## Pr8Ga4SnGe2Se21 (Pmc21)
ML-r2SCAN+rVV10 results
hole mass: 2.5 m_e

## Rb2WI2Cl4 (#139)
ML-r2SCAN+U+rVV10 results
hole mass: 2.4 m_e

## Fr7MgCr2As14S32 (Cm)
ML-r2SCAN+rVV10 results
hole mass: 5 m_e

## CaZr2F10 (C2/c)
ML-r2SCAN meta-GGA results
hole mass: 22 m_e

## Li4CuAgSb2 (#115)
ML-r2SCAN+rVV10 results
hole mass: 0.23 m_e

## GaGeBO5 (#8)
ML-r2SCAN+rVV10 results
hole mass: 3.0 m_e

## barytocalcite barium calcium carbonate
ML-r2SCAN meta-GGA results
hole mass: 3.0 m_e

## K3PtHS2O6Cl2 (#36)
ML-r2SCAN meta-GGA results
hole mass: 13 m_e